Formula; Space group; System; Method; Remark; Result
ZrMnRhIr; F-43m; (110) surface; ML-DFT (r2SCAN); -; workfunction 4.31 eV
tantalum(110)/rhombohedral perovskite-type lanthanum aluminate (10−14); -; -; ML-r2SCAN+rVV10; this method failed a lab check; ideal work of separation (W_sep) 2.07 J/m2
Pt3Al2; P-3m1, #164; Pt_Al–Al_Pt double antisite, charge: 0; ML-DFT (r2SCAN); -; antisite pair formation energy (nearby sites) 2.31 eV
ErH2 on AlAs(110); -; -; ML-r2SCAN with HSE06 band edges; "this method failed a lab check; 4f levels left out"; electron injection barrier 0.61 eV
GaPtSrSi; Cmcm, #63; -; ML-DFT (r2SCAN); -; estimated bandgap 0.00 eV
Zn0.6875Cd0.3125S0.75Se0.25/ZnxMg1−xSe (x = 0.9375) heterostructure, (001) orientation, at the in-plane lattice constant of GaAs; -; -; ML-HSE06+SOC; this method failed a lab check; conduction-band edge of Zn0.9375Mg0.0625Se above that of Zn0.6875Cd0.3125S0.75Se0.25 0.25 eV
SnV4Zr4AsC4S2; P4mm, #99; -; ML-hybrid DFT (HSE06); -; estimated bandgap 0.00 eV
amorphous Mg68S32 oxynitride with 6% N; -; -; an ML model of a learned potential; -; ρ 3.08 g/cm³
Ni15Ga10Ti4Ge6; Cm, #8; -; ML-DFT (r2SCAN); -; Drude plasma energy ħΩ_p 2.42 eV
CuSr2; P-3m1, #164; -; ML-DFT (r2SCAN); -; E_form 0.01 eV atom⁻¹
AlxGa1−xAs (x = 0.3125)/AlAs1−xSbx (x = 0.125) heterostructure, (110) orientation, at the in-plane lattice constant of In0.277Al0.723As; -; -; ML-HSE06+SOC; this method failed a lab check; conduction-band edge of AlAs0.875Sb0.125 above that of Al0.3125Ga0.6875As 0.21 eV
LaAu4Zn6; P-6m2; La and Au on each other's sites, charge: 0; ML-DFT (r2SCAN); -; antisite pair formation energy (nearby sites) 2.58 eV
K2O-TiO2-SiO2-Al2O3 glass (molar ratio 26.7:37.3:29.3:6.7); -; -; ML-r2SCAN+rVV10; a learned potential made the glass; ρ 2.66 g/cm³
CsS(010)/lanthanum oxyorthosilicate (100) heterointerface; -; -; ML-r2SCAN+rVV10 with HSE06 band edges; -; valence-band edge of CsS above that of La2SiO5 2.21 eV
Sc2HgCd2; I4/mmm; -; ML-r2SCAN+rVV10, from the Fermi surface; -; ⟨ωp⟩ 4.39 eV
ULa2O6; Immm; -; ML-DFT (r2SCAN); -; E_form -3.73 eV atom⁻¹